Estimates, from a fitted model

# ML-estimated band gap [eV]; ML-estimated thermal conductivity [W m⁻¹ K⁻¹]; ML-estimated formation enthalpy [eV/atom]; ML-estimated shear modulus G [GPa]
Al$_{2}$Bi$_{2}$Br$_{8}$Na$_{2}$Se$_{1.5}$Te$_{1.5}$ (space group P$\bar{6}$2c, hexagonal) = 1.76, 0.367, -1.06, 8.2
BaGa$_{2}$Te$_{4}$ = 1.41, 1.08, -0.92, 14.9
N$_{3}$NaSn$_{2}$ = 1.82, 14.1, -0.16, 70
Cs$_{3}$Bi$_{0.6}$Sb$_{1.4}$Br$_{9}$ = 2.41, 0.259, -1.31, 7.3
Zn$_{0.38}$Cu$_{1.62}$O = 2.04, 3.07, -0.75, 19.8
La$_{2}$Se$_{7}$Ti$_{2}$ = 0.23, 0.57, -1.69, 28.8
KLaS3 = 2.69, 1.37, -1.75, 17.1
Ba$_{2}$MgO$_{3}$ = 4.97, 1.77, -2.95, 38.3
MnSi$_{2}$Te$_{4}$ = 1.11, 1.67, -0.29, 16.1
Eu2Fe3Mo3O14 = 1.95, 2.35, -2.25, 31.9
CdF$_{24}$Rb$_{10}$Ti$_{3}$ = 4.48, 0.87, -3.25, 14.5
Cs$_{2}$Ge$_{3}$MnS$_{8}$ = 2.86, 0.92, -0.89, 12.0
Ge$_{2}$H$_{6}$S = 5.05, 4.39, 0.01, 6.1
Sb1.98Cr0.02Te3 = 0.27, 1.30, -0.12, 17.9
Li4Ti2CdAg4S9 = 1.83, 0.75, -0.98, 17.6
DyOPrSeTe = 1.65, 1.63, -2.65, 29.4
KEuO2 (space group R-3m) = 3.49, 4.22, -2.79, 40.7
Cl$_{6}$Cs$_{4}$Sn = 4.10, 0.333, -1.95, 5.8
Cs$_{2}$Ge$_{2}$S$_{8}$Zn$_{3}$ = 3.46, 1.12, -1.00, 14.7
Nb$_{2}$Ni$_{2}$O$_{8}$Sr (space group R$\bar{3}$, rhombohedral) = 2.73, 2.28, -2.49, 64
CuP2S4 = 1.88, 2.06, -0.28, 10.5
Ag$_{2}$GeS$_{4}$Zn = 2.54, 0.74, -0.49, 20.4
Te0.85Se0.15 = 0.52, 1.29, -0.04, 15.4
AlBa$_{2}$NdS$_{5}$ = 3.36, 0.89, -2.18, 27.9
Cd$_{4}$RbS$_{18}$Tb$_{9}$ = 2.42, 1.93, -1.92, 24.3
Lu$_{6}$O$_{17}$Pd$_{4}$ = 1.71, 3.64, -2.46, 83
B$_{5}$F$_{21}$Y$_{2}$ = 11.35, 3.43, -3.49, 16.8
AgLaSe$_{4}$Si = 2.45, 0.69, -1.14, 20.6
Bi$_{2}$Se$_{1.41}$Te$_{1.59}$ = 0.22, 1.07, -0.22, 19.3
AgAl$_{0.9}$Ga$_{0.1}$SnS$_{4}$ = 2.41, 0.79, -0.73, 18.2
Mn0.1485Zn0.8415Cu1.96Si0.74Ge0.28Se4 = 1.87, 1.78, -0.50, 27.2
SnS7Br2 = 2.18, 1.40, -0.26, 8.4